1. cubic Pa3Mg2Na2O9N (P213, No. 198), absolute temperature 300 K: ML-r2SCAN meta-GGA 4ph percentage of the scattering rate of heat-carrying modes 7
2. SbBr3F2 (I-4): ML-r2SCAN + spin-orbit coupling r2SCAN band gap with spin-orbit coupling 1.5 eV
3. La2CCl (R-3m): ML-r2SCAN+rVV10 longitudinal sound velocity v_L 4.5 km s⁻¹
4. AlGa2 (C2/m): ML-r2SCAN meta-GGA bulk/shear modulus ratio 3.8
5. Ba2PdMnO6 (P-3m1): ML-r2SCAN meta-GGA crystal density 6.2 g/cm^3
6. tetragonal Al8NiCa2 (P422, No. 89): ML-r2SCAN meta-GGA RMS Fermi velocity 5.9 ×10⁵ m/s
7. triclinic Mo3AgS2Br7 (P-1, No. 2): ML-r2SCAN + spin-orbit coupling valence-band spin-splitting strength α_v 0.000 eV Å
8. monoclinic RaFe3P4O14 (P21/c, No. 14): ML-HSE06 hybrid DFT refraction index 1.7